# Output of a DFT surrogate for possibly hypothetical materials (not first-principles results)

When R-3m BaSiF6(11-20) on P-4m2 Ga2AsP(100) [zincblende (110)] is calculated with ML-r2SCAN+rVV10 with HSE06 band edges, the valence offset (film less substrate) is -5.80 eV.
When the monoclinic Y2MoO6(010)/cubic Bi12GeO20(100) heterojunction is calculated with ML-r2SCAN+rVV10 with HSE06 band edges, the valence offset (film less substrate) is -0.39 eV.
We ran ML-r2SCAN+rVV10 with HSE06 band edges on the triclinic HfZrO4(101) [baddeleyite (-101)]/cubic CaSe(100) heterojunction and found that its valence offset (film less substrate) is -2.32 eV.
When the tetragonal Bi2O2Te(101)/tetragonal Sr2ZnN2(110) heterojunction is calculated with ML-r2SCAN+rVV10 with HSE06 band edges, the valence offset (film less substrate) is 0.40 eV.
When P42/mnm MgF2(100) on P-4m2 InGaSb2(001) [zincblende (100)] is calculated with ML-r2SCAN+rVV10 with HSE06 band edges, the valence offset (film less substrate) is -7.17 eV.
We ran ML-r2SCAN+rVV10 with HSE06 band edges on the tetragonal SrTiN2(001)/tetragonal Cu2CdSiTe4(001) heterojunction and found that its valence offset (film less substrate) is -0.05 eV.
When the orthorhombic RbO(011)/cubic RbBr(100) heterojunction is calculated with ML-r2SCAN+rVV10 with HSE06 band edges, the valence offset (film less substrate) is 3.42 eV.
We ran ML-r2SCAN+rVV10 with HSE06 band edges on the orthorhombic Sr2GeSe4(010)/monoclinic Ta2O5(100) heterojunction and found that its valence offset (film less substrate) is 3.11 eV.
We ran ML-r2SCAN+rVV10 with HSE06 band edges on F-43m AlP(110) on Fm-3m Cs2TeCl6(111) and found that its valence offset (film less substrate) is 1.46 eV.
When the cubic AgBr(110)/rhombohedral NaInSe2(01-12) heterojunction is calculated with ML-r2SCAN+rVV10 with HSE06 band edges, the valence offset (film less substrate) is 0.50 eV.
We ran ML-r2SCAN+rVV10 with HSE06 band edges on Pbcn CaNb2O6(010) on I-42d CuBSe2(110) and found that its valence offset (film less substrate) is -3.69 eV.
We ran ML-r2SCAN+rVV10 with HSE06 band edges on F-43m ZnS(111)B on R-3m RbTmS2(10-14) (remark: 4f levels left out) and found that its valence offset (film less substrate) is 0.02 eV.
We ran ML-r2SCAN+rVV10 with HSE06 band edges on the tetragonal SnO2(101)/tetragonal TbPO4(110) heterojunction (remark: 4f levels left out) and found that its valence offset (film less substrate) is 0.54 eV.
We ran ML-r2SCAN+rVV10 with HSE06 band edges on Pm-3m PbTiO3(100) on P42/mnm MgH2(110) and found that its valence offset (film less substrate) is -0.09 eV.
We ran ML-r2SCAN+rVV10 with HSE06 band edges on the cubic SrTiO3(110)/tetragonal HgCdTe2(100) [zincblende (110)] heterojunction, fit 2 and found that its valence offset (film less substrate) is -2.36 eV.
When Fm-3m LiBr(110) on Fd-3m Si(111) is calculated with ML-r2SCAN+rVV10 with HSE06 band edges, the valence offset (film less substrate) is -3.34 eV.